Ag₃K₂P₂Rb (R3̄m) / ML-r2SCAN+rVV10 / isotropic average of the lattice thermal conductivity tensor at 300 K without isotopic disorder (phonon Boltzmann equation, r2SCAN meta-GGA): 1.30 W/mK
Al₄As₃CuSeTe (Imm2) / ML-r2SCAN+rVV10 / isotropic average of the lattice thermal conductivity tensor at 300 K without isotopic disorder (phonon Boltzmann equation, r2SCAN meta-GGA): 12.9 W/mK
Ag₂GeTe₄Zn (I4̄2m), temp. 300 K / ML-r2SCAN+rVV10 / monoisotopic lattice thermal conductivity: 1.39 W/mK
CuK₄O₆Te (P1̄), temperature: 300 / ML-r2SCAN+rVV10 / isotropic average of the lattice thermal conductivity tensor at 300 K without isotopic disorder (phonon Boltzmann equation, r2SCAN meta-GGA): 2.08 W/mK